Estimated by a model fitted to DFT

1. hexagonal Co (10-10) deposited on cubic AlP (110): ML-predicted r2SCAN+rVV10 (remark: this method failed a lab check: work of separation) work of separation 2.34 J/m2
2. orthorhombic PtSi (101) deposited on tetragonal TaP (001): ML-predicted r2SCAN+rVV10 work of separation 4.27 J/m2
3. anti-CdI2-type Ta2C (01−12) covered by Y (0001): ML-predicted r2SCAN+rVV10 (remark: this method has passed no lab check, and failed one on pairs that react) work of separation 3.31 J/m2
4. cubic HfC (100) deposited on cubic SrF2 (110): ML-predicted r2SCAN+rVV10 (remark: this method failed a lab check: work of separation) work of separation 0.66 J/m2
5. fcc Al (100) deposited on CsCl-type NdHg (110): ML-predicted r2SCAN+rVV10 work of separation 1.92 J/m2
6. P63/mmc Dy(10-10) on P-3m1 BaMg2Sb2(10-11): ML-predicted r2SCAN+rVV10 (remark: this method failed a lab check: work of separation) work of separation 1.16 J/m2
7. ZrO2 (210) (polar orthorhombic hafnia type) covered by Pb (001): ML-predicted r2SCAN+rVV10 (remark: this method failed a lab check: a work of adhesion's change between two substrates) work of separation 0.54 J/m2
8. β′-TaRu (101) deposited on fcc Pb (100): ML-predicted r2SCAN+rVV10 work of separation 2.21 J/m2
9. AlB2-type ThNi2 (10-11) deposited on cubic CaS (100): ML-predicted r2SCAN+rVV10 (remark: this method failed a lab check: work of separation) work of separation 0.9 J/m2
10. rhombohedral Y6WO12 (01-12) deposited on antifluorite Na2O (110): ML-predicted r2SCAN+rVV10 work of separation 1.62 J/m2
11. P-6m2 ZrTe(10-11) on P63/mmc Zr2InN(0001): ML-predicted r2SCAN+rVV10 work of separation 2.82 J/m2
12. C2/c Cu6Sn5(100) on Pnnm Pd2B(110): ML-predicted r2SCAN+rVV10 work of separation 2.42 J/m2
13. spinel ZnRh2O4 (111) deposited on hexagonal Ba4Ta2O9 (0001): ML-predicted r2SCAN+rVV10 work of separation 1.73 J/m2
14. tetragonal FePt (101) deposited on cubic SrF2 (111): ML-predicted r2SCAN+rVV10 (remark: this method failed a lab check: work of separation) work of separation 0.51 J/m2
15. In2O3 (11−20) (corundum type) covered by Al (111): ML-predicted r2SCAN+rVV10 (remark: this method failed a lab check: a work of adhesion's change between two substrates) work of separation 1.91 J/m2
16. fluorite-type NiSi2 (111) deposited on bcc Nb (100): ML-predicted r2SCAN+rVV10 work of separation 4.05 J/m2
17. hexagonal PdTe (10-10) deposited on orthorhombic NbB (010): ML-predicted r2SCAN+rVV10 work of separation 3.22 J/m2
18. orthorhombic FeAl6 (001) deposited on L12 VIr3 (110): ML-predicted r2SCAN+rVV10 work of separation 5.57 J/m2
19. tetragonal TiAl3 (112) deposited on SiC (110) [F-43m]: ML-predicted r2SCAN+rVV10 (remark: this method failed a lab check: work of separation) work of separation 2.99 J/m2
20. hexagonal CdSe (11-20) deposited on orthorhombic Sr3GeO (010): ML-predicted r2SCAN+rVV10 work of separation 1.16 J/m2
21. cubic Xe (111) deposited on rhombohedral NaInS2 (10-14): ML-predicted r2SCAN+rVV10 work of separation 0.18 J/m2
22. orthorhombic LaScO3 (100) deposited on palmierite-type Ba3V2O8 (01-12): ML-predicted r2SCAN+rVV10 work of separation 1.17 J/m2
23. CsCl-type PrHg (111) deposited on cubic LaPt2 (111): ML-predicted r2SCAN+rVV10 work of separation 3.02 J/m2
24. Ba(110) on HfGeO4(001) (scheelite structure): ML-predicted r2SCAN+rVV10 (remark: this method failed a lab check: a work of adhesion's change between two substrates) work of separation 2.53 J/m2
25. C15 NdMg2 (111) deposited on cubic KCl (100): ML-predicted r2SCAN+rVV10 (remark: this method failed a lab check: work of separation) work of separation 0.36 J/m2
26. CaCu5-type ThIr5 (11-21) deposited on orthorhombic GeF2 (101): ML-predicted r2SCAN+rVV10 (remark: this method failed a lab check: work of separation) work of separation 2.39 J/m2
27. cubic SrHg (110) deposited on cubic CdTe (110): ML-predicted r2SCAN+rVV10 (remark: this method failed a lab check: work of separation) work of separation 1.03 J/m2
28. β-WP2 (010) deposited on rhombohedral Ga2O3 (01-12): ML-predicted r2SCAN+rVV10 (remark: this method failed a lab check: work of separation) work of separation 0.83 J/m2
29. P-3m1 Sb2Te(0001) on P63/mmc K3P(10-10): ML-predicted r2SCAN+rVV10 (remark: this method failed a lab check: work of separation) work of separation 0.43 J/m2
30. AgMg(110) on ReO3(110) (rhenium trioxide structure): ML-predicted r2SCAN+rVV10 (remark: this method has passed no lab check, and failed one on pairs that react) work of separation 1.57 J/m2
31. orthorhombic CsPbBr3 (010) deposited on orthorhombic SrSnO3 (101): ML-predicted r2SCAN+rVV10 work of separation 1.09 J/m2
32. Mn5Si3-type Y5Si3 (0001) deposited on cubic Na2Se (111): ML-predicted r2SCAN+rVV10 (remark: this method failed a lab check: work of separation) work of separation 1.02 J/m2